Machine-learning estimates, not calculations

I4/mmm NbPd3(112) on Ima2 Ca2Ga2O5(010); surrogate r2SCAN+rVV10 (remark: this method failed a lab check: work of separation); interfacial work of separation 2.31 J/m2
W(110) (Pm-3n) on BaMgF<sub>4</sub>(010) (Cmc2<sub>1</sub>); surrogate r2SCAN+rVV10 (remark: this method failed a lab check: work of separation); interfacial work of separation 0.91 J/m2
Nb<sub>4</sub>N<sub>5</sub>(100) (I4/m) on CaAgAs(10-10) (P-62m); surrogate r2SCAN+rVV10 (remark: this method failed a lab check: work of separation); interfacial work of separation 2.18 J/m2
NaCl(100) (Fm-3m) on CaSe(100) (Fm-3m); surrogate r2SCAN+rVV10; interfacial work of separation 0.27 J/m2
Re(0001) (P6<sub>3</sub>/mmc) on WB(001) (I4<sub>1</sub>/amd); surrogate r2SCAN+rVV10; interfacial work of separation 5.44 J/m2
P6/mmm LaGa2(10-11) on Pm-3m TbZn(110); surrogate r2SCAN+rVV10; interfacial work of separation 1.98 J/m2
TbHg(111) (Pm-3m) on In(101) (I4/mmm); surrogate r2SCAN+rVV10; interfacial work of separation 2 J/m2
I4/mmm Cs2HgO2(101) on Fm-3m Mg2Si(111); surrogate r2SCAN+rVV10; interfacial work of separation 0.9 J/m2
KMgF<sub>3</sub>(100) (Pm-3m) on Si(110) (Fd-3m); surrogate r2SCAN+rVV10; interfacial work of separation 0.33 J/m2
Mo(110) on Pb-ended PbTiO3(100) (tetragonal perovskite structure); surrogate r2SCAN+rVV10 (remark: this method failed a lab check: a work of adhesion's change between two substrates); interfacial work of separation 1.18 J/m2
Im-3m Li(110) on Cmcm NbB(111); surrogate r2SCAN+rVV10; interfacial work of separation 2.22 J/m2
CaTi<sub>2</sub>O<sub>4</sub>(021) (Cmcm) on IrO<sub>2</sub>(101) (P4<sub>2</sub>/mnm); surrogate r2SCAN+rVV10; interfacial work of separation 4.48 J/m2